Surrogate-model predictions

ML-predicted r²SCAN+rVV10 gives GaN(11−20) with an Au(111) overlayer (remark: this method failed its lab check) an interface separation energy of 1.33 J m⁻².